Approximate values from a learned model for materials that may not exist.

## intermetallic ZrAgIn (F-43m)
ML-DFT (r2SCAN) results
hole mass: 0.98 mₑ

## Cs3KAg2SbP11 (Cm)
ML-r2SCAN+rVV10 results
hole mass: 1.31 mₑ

## ScGaO3 (Pnma)
ML-DFT (r2SCAN) results
hole mass: 2.18 mₑ

## Bi2TeSeCl2 (P3m1)
ML-r2SCAN+rVV10 results
hole mass: 1.27 mₑ